Properties predicted by machine learning (not simulated directly)

CdSnP₂ in I4̄2d, Al replacing Sn (Al_Sn) by ML-r²SCAN+rVV10 with HSE06 band edges (remark: further charges may be stable) → (0/-) defect level above the top of the valence band 0.01 eV
CsTbZnSe₃ in Cmcm, Zn-on-Tb antisite defect (Zn_Tb) by ML-r²SCAN+rVV10 with HSE06 band edges (remark: further charges may be stable; 4f levels left out) → (0/-) defect level above the top of the valence band 0.74 eV
ScGe3Te6 in P-1, Ge on Sc's site by ML-DFT-HSE06 (remark: further charges may be stable) → (0/-) defect level above the top of the valence band 0.33 eV
CeCuS₂ in P2₁/c, Ni replacing Cu (Ni_Cu) by ML-r²SCAN+rVV10 with HSE06 band edges (remark: further charges may be stable) → (0/-) defect level above the top of the valence band 1.49 eV
MgSiN₂ in I4̄2d, Si-on-N antisite defect (Si_N) by ML-DD-RSH-CAM (remark: further charges may be stable) → (0/-) defect level above the top of the valence band 3.74 eV
luzonite Cu₃AsS₄, S-on-As antisite defect (S_As) by ML-DFT-HSE06 (remark: further charges may be stable) → (0/-) defect level above the top of the valence band 0.55 eV
Ca₂Pt₃O₈ in R3̄m, N replacing O (N_O) by ML-DFT-HSE06 (remark: further charges may be stable) → (0/-) defect level above the top of the valence band 1.58 eV
MgCN₂ in I4̄2d, Cu replacing Mg (Cu_Mg) by ML-DFT-HSE06 (remark: further charges may be stable) → (0/-) defect level above the top of the valence band 2.44 eV
Zn₃Se₂O in Cc, N replacing Se (N_Se) by ML-DFT-HSE06 (remark: further charges may be stable) → (0/-) defect level above the top of the valence band 0.20 eV
YAM (Y₄Al₂O₉), Cl replacing O (Cl_O) by ML-DFT-HSE06 (remark: further charges may be stable) → (0/-) defect level above the top of the valence band 5.58 eV
Ba₂ZnF₆ in I4/mmm, S replacing F (S_F) by ML-r²SCAN with HSE06 band edges (remark: further charges may be stable) → (0/-) defect level above the top of the valence band 2.66 eV
TlCr3Se5 in C2/m, Se vacancy by ML-r²SCAN+rVV10 with HSE06 band edges (remark: further charges may be stable) → (0/-) defect level above the top of the valence band 0.77 eV